Estimates, from a fitted model

Columns: ML-estimated room-temperature thermal conductivity [W m⁻¹ K⁻¹]; ML-estimated linear thermal expansion coefficient [ppm/°C]
Al2As7Ga3In2: 5.3 6.1
La3Eu5O12: 3.26 9.7
Cu3TaS3.8Se0.2: 3.20 10.6
Si2Ni3Te6: 5.7 14.0
YCuP: 6.3 12.0
Rb6Al4GeO11: 1.53 15.2
Hg0.51Cd0.49Te: 1.26 4.2
Yb3GdLu3Ag3S12: 1.12 9.4
cubic AlP0.6As0.4 [F-43m]: 32.4 3.8
tetragonal Cu0.45Ni0.5In0.5Ga0.5Te2 [I-42d]: 2.11 9.9
Ho2Ge3N6 [C2/m]: 8.6 4.8
Sc1.8Yb0.2Si2O7: 6.5 3.3
In8Ge3Se11: 1.10 13.6
Na2As3Pb3Cl23: 0.57 27.6
Cs3Y2In3S9: 0.93 16.9
HfAsS [Immm]: 4.61 9.9
YTlSe2: 1.19 15.7
Sr2AlAsO6: 6.4 9.6
SmHPdO3: 3.46 9.1
GaGeTe3: 1.04 13.7
KLuB25: 52 6.3
In3Fe5O12: 8.3 7.6
selenium hexafluoride (SeF6): 1.47 35.3
Zn0.99Mg0.01Te: 9.7 8.1